Estimates, from a fitted model

For each compound: ML-estimated fundamental gap [eV]; ML-estimated static dielectric constant; ML-estimated average atomic volume [Å^3]; ML-estimated Debye temperature [K]; ML-estimated bulk modulus K [GPa]
In1 O4 Ru1 is 0.54 22.4 11.52 480 190
Ba1 Ga4 O8 Sr1 is 4.7 11.2 14.63 380 80
S3 Sb1 Tl1 is 1.7 36.3 25.7 170 24
Br10 H16 Mn3 N4 is 4.4 6.0 16.27 210 17
MnTe0.9Se0.1 is 1.7 17.7 26.2 190 39
Na5Bi2BTe4O15 is 3.4 14.2 15.13 270 40
Li$_{0.6}$Ag$_{0.4}$Cu$_{3}$TiTe$_{4}$ is 1.1 11.4 24.5 200 38
Br3 O9 Y1 is 5.2 9.1 15.07 270 37
Cd1 Cl1 La1 O2 is 3.9 18.1 17.59 290 80
Na8 O6 Pb1 is 2.7 9.1 13.68 400 57
Cs$_{3.8}$Rb$_{0.2}$BaTe$_{3}$O$_{12}$ is 3.7 10.0 19.43 240 40
Cd$_{0.7}$Al$_{0.3}$Sb$_{0.8}$S$_{0.2}$ is 0.8 15.3 28.9 200 49
tetragonal Br4 H4 N1 Tl1 [I4$_{1}$/a, #88] is 3.3 8.9 21.5 130 11
O6 Os1 Sn1 Sr2 is 1.2 16.0 12.93 390 170
CuSbPbS0.7Se2.3 is 0.9 43.6 24.9 180 34
Mn$_{2}$Te$_{0.99}$S$_{0.01}$Se is 2.4 12.0 25.7 180 42
tetragonal CuIn$_{0.7}$Ga$_{0.3}$Se$_{2}$ [I$\bar{4}$2d, #122] is 1.1 11.7 23.5 230 59
Zr$_{0.06}$Ge$_{0.94}$SbS is 1.3 16.8 26.5 220 27
Al1 I1 Li2 O9 Os2 is 1.4 15.7 12.22 370 90
Al1 Cd1 Hg4 In1 Te8 is 0.9 15.4 32.5 140 33
InHg$_{4}$As$_{1.8}$Br$_{4.2}$ is 2.0 16.1 29.1 120 23
I1 O1 Sb1 is 2.3 29.6 25.4 160 26
K2 S4 Sn1 Tm2 is 2.0 12.8 26.2 250 43
Nd1 O3 Y1 is 5.4 21.9 14.72 450 150